Approximate values from a learned model.

barium (P63/mmc), (0001) slab; an ML model of the study of adsorption in HSE06+D4 (starting from r2SCAN's structures); ΔE_ads of H (HSE06-D4): -0.73 eV
FeCo3La2Ge4 (P-4m2), (103) slab; ML-RPBE; RPBE adsorption energy of CO: -1.73 eV
AuNiZr (Pnma), (011) slab; ML-DFT-r2SCAN; H adsorption energy (r2SCAN): -0.79 eV
MoNb6Ti2Hf (R-3m), (10-14) slab; ML-DFT-r2SCAN; NH3 adsorption energy (r2SCAN): -1.23 eV
Ag2CdSnO2S2 (C2), (001) surface; an ML model of the study of adsorption in HSE06+D4 (starting from r2SCAN+rVV10's structures); ΔE_ads of O (HSE06-D4): 2.88 eV
Pt2AuSn2Se2 (P-3m1), (0001) surface; ML-DFT-r2SCAN; CH3 adsorption energy (r2SCAN): 0.84 eV
Ca5Au2Sb (I4/mcm), (101) surface; ML-RPBE; RPBE adsorption energy of CO: -1.01 eV
Nb4Ta5Ti (P4/mmm), (102) slab; ML-DFT-r2SCAN; CO adsorption energy (r2SCAN): -3.29 eV
TaScO3S (Cm), (010) slab; an ML model of the study of adsorption in HSE06 (starting from r2SCAN's structures); OH adsorption energy (HSE06): 0.47 eV
Ag3Te2 (P21/m), (001) surface; an ML model of the study of adsorption in HSE06+D4 (starting from r2SCAN's structures); HSE06-D4 adsorption energy of CO: -0.26 eV
In3BiTe2 (I4/mmm), (112) slab; ML-RPBE; RPBE-calculated hydrogen adsorption energy ΔE_H*: 0.42 eV
nickel molybdate (P-1), (121) slab; ML-DFT-r2SCAN; COOH adsorption energy (r2SCAN): -0.36 eV
AgCu4U (F-43m), (110) slab; ML-RPBE; RPBE-calculated nitrogen adsorption energy ΔE_N*: -1.17 eV
Mn3FeSr3RbO13 (P21), (001) slab; an ML model of the study of adsorption in HSE06 (starting from r2SCAN's structures); H2O adsorption energy (HSE06): -0.72 eV
Al2IrFe4 (R-3m), (01-12) slab; ML-DFT-r2SCAN; CO adsorption energy (r2SCAN): -2.04 eV
V24Bi7YO72 (C2), (310) slab; ML-RPBE; RPBE-calculated oxygen adsorption energy ΔE_O*: 3.08 eV
Bi2Ni2La (P4/nmm), (001) slab; ML-RPBE; RPBE adsorption energy of CO: -1.28 eV
AgCu12BaSb4 (I4/mcm), (301) slab; ML-RPBE; RPBE adsorption energy of CO: -0.76 eV
CuTaGe (Pnma), (210) slab; ML-DFT-r2SCAN; CH3 adsorption energy (r2SCAN): 0.15 eV
Ta4WAsBe2 (I4/mcm), (210) surface; an ML model of the study of adsorption in HSE06+D4 (starting from r2SCAN's structures); ΔE_ads of H (HSE06-D4): -1.36 eV
Ru3Co2O8 (C2/c), (111) slab; an ML model of the study of adsorption in HSE06+D4 (starting from r2SCAN's structures); HSE06-D4 adsorption energy of H2O: -1.14 eV
SrGeIn2 (Cmcm), (001) slab; an ML model of the study of adsorption in HSE06+D4 (starting from r2SCAN's structures); HSE06-D4 adsorption energy of CO: -0.57 eV
Al9Pd2Sr (I41/amd), (001) slab; ML-RPBE; RPBE-calculated nitrogen adsorption energy ΔE_N*: -1.04 eV
Ni7Mg2 (R-3m), (10-14) slab; ML-RPBE; RPBE-calculated nitrogen adsorption energy ΔE_N*: -0.50 eV